Estimates, from a fitted model

Columns: ML-estimated band-gap energy [eV]; ML-estimated high-frequency dielectric constant; ML-estimated thermal conductivity [W/(m K)]; ML-estimated formation enthalpy [eV/atom]
Ge$_{0.2}$Te$_{0.07}$Pb$_{0.93}$Se$_{0.8}$ is 0.50, 19.3, 0.467, -0.39
BaMg$_{1.8}$Eu$_{0.2}$Sb$_2$ is 0.73, 9.4, 2.26, -0.92
In$_2$S$_2$Se is 2.0, 6.1, 1.70, -0.70
Rb$_4$GeZr$_4$S$_{12}$ is 2.0, 5.3, 0.94, -1.61
Sr$_2$GeAs$_4$S$_{10}$ is 2.3, 6.1, 0.80, -0.76
GaBaPO is 2.0, 6.4, 3.82, -1.76
CdSrGeO$_4$ is 3.9, 3.28, 2.41, -2.26
BaS$_{0.9}$Se$_{0.1}$ is 3.6, 4.45, 3.12, -2.40
Hg$_3$Sn$_2$K$_2$O$_8$ is 2.7, 3.79, 1.65, -1.34
MnCs$_4$Sb$_2$Cl$_{12}$ (No. 12) is 2.7, 3.54, 0.420, -1.66
ZrBr4 is 3.7, 3.77, 0.93, -1.58
GeS$_{0.92}$Se$_{0.08}$ is 1.6, 11.2, 1.56, -0.35
Ag$_{0.05}$Na$_{5.95}$GeS$_8$Se is 2.4, 4.00, 0.82, -0.93
Rb0.75Cs0.25RhCdS3 is 1.5, 5.8, 1.12, -0.83
Zr$_{0.4}$Ti$_{0.6}$S$_3$ is 1.3, 8.4, 3.26, -1.41
Y$_2$Se$_{0.25}$S$_{0.75}$O$_6$ is 5.9, 3.27, 3.12, -2.97